Estimated by a model fitted to DFT

Task: estimate the surrogate hybrid DFT (HSE06) result for B on Ga's site next to Cl on N's site in wurtzite GaN in P63mc.
Answer: binding energy (EF = Ev + Eg/2, energy cost of separating the pair) 1.06 eV

Q: What does ML-hybrid DFT (HSE06) give for a Ti–Ta defect pair (Ti(Hf)–Ta(Hf)) in hafnium oxide HfO₂ in Pca2₁, No. 29 (remark: shallow levels aren't counted)?
A: The trap level Et − Ev (−4/−5) is 5.61 eV.